# Surrogate-model predictions for real and hypothetical materials (not simulated directly)

* Sr2BiAlO5 [P2_1, no. 4]: ML-DFT (r2SCAN) enthalpy of formation -2.7 eV per atom
* amorphous WO3–Bi2O3 (87.6 mol% WO3, 12.4 mol% Bi2O3): ML-r2SCAN with HSE06's shift (remark: a learned potential made the glass; this method failed a lab check) predicted optical band gap (Tauc) 3.9 eV
* ZrSnO3 [R-3], (0001) surface, from the bulk band edges: ML-hybrid DFT (HSE06) valence band maximum below the vacuum level 5.1 eV
* CuInSi2As4 [P-42m]: ML-r2SCAN+rVV10 bulk modulus 78 GPa
* Y3Zn3Al [C2/m, no. 12], (10-1) face: ML-RPBE hydrogen adsorption energy calculated with the RPBE functional -0.6 eV
* IrMn3S [R-3c]: ML-DFT (r2SCAN) shear modulus of elasticity 44 GPa
* AgBaCeTe3 [C2, no. 5]: ML-r2SCAN+rVV10 average electron effective mass 8 m₀
* a-P0.6Hf0.4O2.3 on top of GaP: ML-r2SCAN with hybrid band edges (remark: a learned potential made the glass; this method failed a lab check) electron tunneling barrier 2.9 eV